# Predictions of a model fitted to DFT for real and hypothetical materials

Crystal & Symmetry & System & Method & Remark & Result \\
\hline
RhScLa2O6 & P21/c & - & ML-DFT (r2SCAN) & - & hole eff. mass 3.3 m_e \\
a-Te28As27Si23Se22 & - & - & ML-r²SCAN+rVV10 & a learned potential made the glass & volumetric mass density 4.21 g/cc \\
Cu3Zr2 & I4/mmm & (001) slab & an ML model of the study of adsorption in HSE06+D4 (starting from r²SCAN's structures) & - & O adsorption energy (HSE06+D4) -2.00 eV \\
Zn2CuO3 & P-62m & - & ML-r²SCAN+U & - & rigidity modulus 37.5 GPa \\
Si5H6BiI4N & Cc & - & ML-hybrid DFT (HSE06) & - & estimated band gap 2.13 eV \\
Zr2Hf2C3O & C2/m & neutral V_O, O-rich & ML-DFT (r2SCAN) & - & defect formation enthalpy ΔHf 5.76 eV \\
InxGa1−xAs (x = 0.0625)/ZnSe heterojunction on In0.25Ga0.75As(001) & - & - & ML-HSE06 + SOC & this method failed a lab check & conduction band offset (ZnSe relative to In0.0625Ga0.9375As) 0.30 eV \\
Rh4Mg7Y5La14 & P-4 & (110) slab & ML-BEEF-vdW, on RPBE's structures & - & BEEF-vdW sulfur adsorption energy E_ads -3.57 eV \\